Values estimated by a neural network for known or invented materials.

We ran an ML model of the study of adsorption in HSE06+D4 (starting from r2SCAN's structures) on the (30-1) surface of Sr3Ga2Ge2C2N4 (C2/c) and found that its ΔE_ads of S (HSE06-D4) is -1.57 eV. We ran ML-DFT-r2SCAN on Ba2NpF8 (C2/m) and found that its effective mass of holes is 48 mₑ. We ran ML-DFT-r2SCAN on a neutral vacant nitrogen site in zirconium aluminum nitride (Zr3AlN) (#221) (in the nitrogen-rich limit) and found that its energy of formation is 3.53 eV. We ran ML-DFT-r2SCAN on the (100) facet of dysprosium magnesium tin oxide (Dy2Mg2SnO7) (#113) (from the bulk band edges) (remark: 4f levels left out) and found that its ionization potential (IP) is 6.13 eV. When amorphous Ge12Te7Se51S30 (at.%) is calculated with ML-r2SCAN+D3 (remark: a learned potential made the glass), the predicted Eg (without band tails) is 1.75 eV. When amorphous Fe67Ni5Si7B21 (at.%) is calculated with ML-DFT-r2SCAN (remark: a learned potential made the glass), the mass density (ρ) is 7.14 g/cm^3. We ran an ML model of a dielectric-dependent hybrid with spin–orbit coupling on a PbTiO3/K0.5Ag0.5Ta0.75Sb0.25O3 heterostructure, strained to PbZr0.25Ti0.75O3 (001) (remark: this method failed a lab check) and found that its valence band step from K0.5Ag0.5Ta0.75Sb0.25O3 to PbTiO3 is 1.10 eV. When Ba3 C8 Cr1 Mo1 Re6 (#63) is calculated with ML-DFT-r2SCAN, the shear modulus of elasticity is 74 GPa. We ran ML-DFT-r2SCAN on the Al1 Ca1 Cl1 O5 Y2 (001) surface (#129) and found that its ionization potential (IP) is 7.03 eV. When Ti15Mo6Al7 (R-3) is calculated with ML-DFT-PBEsol, the shear modulus of elasticity is 56 GPa. When As8 Au1 Bi7 S24 (#1) is calculated with ML-DFT-r2SCAN, the mean κ_lat at 300 K with no phonon–isotope scattering (r2SCAN phonon BTE) is 0.59 W/m-K. When amorphous B22N78 (at.%) is calculated with ML-DFT-r2SCAN (remark: a learned potential made the glass), the per-atom formation energy is -0.59 eV/atom.